Estimates, from a fitted model

# ML-estimated band gap [eV]; ML-estimated average atomic volume [Å³]; ML-estimated modulus of elasticity [GPa]; ML-estimated bulk modulus K [GPa]
Eu0.99Mn0.01S | 1.71 26.5 87 60
Tl3Sb2Br9 | 2.43 33.9 19.5 17
Mn2.7Zn0.3O4 | 2.26 10.67 149 180
Ba2SrAg1.86Se2S0.06Te1.94 | 1.86 30.6 56 39
orthorhombic Na2HgSi2Te6 (Fdd2, #43) | 1.45 32.0 22.1 20
CsScHgSe3 | 2.17 29.3 40.6 28
Li2Ba7Ge4Se12S4 | 2.42 28.0 45.4 34
ScK0.25Cu0.75Ca0.03O2 | 3.46 13.31 129 130
La2Co(SeO)2 | 1.52 19.27 100 77
V0.68Ti0.32O2 | 0.71 10.71 194 160
MgCaSF | 3.05 16.93 100 67
C7H4Ag0.99Au0.01N4 | 2.86 11.60 17.2 14
Ba2Sb0.4As1.6Se5 | 1.39 29.8 39.9 29
NaInO0.3Se1.7 | 2.40 24.4 41.9 35
Ba4Ga4SiSe12 | 2.63 28.5 46.4 36
Na2Ca2Nb3O10 | 3.72 12.71 148 110
Sb2P4Se7 | 1.69 26.8 23.7 18
monoclinic Gd5SrKO9 (P2_1/c, #14) | 5.10 15.43 140 110
Zn0.85S0.6Ga0.15P0.4 | 2.31 19.58 100 76
NbRb3S4 | 3.18 32.2 19.5 18
BaCu2Ge0.39Sn0.61Se4 | 1.61 25.7 55 45
AsO2F | 4.76 12.63 55 28
AgHgAsO0.6S2.4 | 1.99 21.0 35.7 33
ZnO0.89S0.11 | 2.91 12.84 111 130